Machine-learning estimates, not calculations

formula  theory  remark  interface separation energy [J m-2]
cubic SrCl2(111) grown on trigonal BaMg2P2(0001)  surrogate r²SCAN+rVV10  -  0.32
orthorhombic YGe(010) grown on fcc Pt(110)  surrogate r²SCAN+rVV10  -  4.61
R-3m KLaS2(10-11) on P-3m1 MgI2(0001)  surrogate r²SCAN+rVV10  -  0.2
hexagonal C(0001) grown on hexagonal Zr(10-11)  surrogate r²SCAN+rVV10  -  1.79
Fd-3m LaRu2(111) on R-3m B13C2(01-15)  surrogate r²SCAN+rVV10  -  3.21
cubic Mg3NF3(100) grown on cubic MgAl2O4(100)  surrogate r²SCAN+rVV10  -  1.46
pyrochlore Bi2Ru2O7(100) grown on trigonal Rb2PtC2(10-10)  surrogate r²SCAN+rVV10  this method failed a lab check: work of separation  1.41
cubic MgTe2(100) grown on tetragonal AgYTe2(001)  surrogate r²SCAN+rVV10  -  0.73
cubic LaH2(110) grown on monoclinic Ga2Se3(010)  surrogate r²SCAN+rVV10  this method failed a lab check: work of separation  1.83
Cmcm CaTi2O4(001) on I41md TaP(001)  surrogate r²SCAN+rVV10  -  2.75
Pbam Ru5Si3(010) on Pnnm NiSb2(010)  surrogate r²SCAN+rVV10  -  3.06
rhombohedral ScAlCO(01-12) grown on cubic CaO(100)  surrogate r²SCAN+rVV10  -  1.47
cubic SrPd2(111) grown on cubic LaMg(100)  surrogate r²SCAN+rVV10  -  1.93
Fm-3m LaSe(100) on Pnma Cr3C2(001)  surrogate r²SCAN+rVV10  -  2.06
Fm-3m TbAs(100) on Im-3m W(100)  surrogate r²SCAN+rVV10  -  2.77
body-centered tetragonal In(101) grown on β-Mo2N(100)  surrogate r²SCAN+rVV10  -  2.16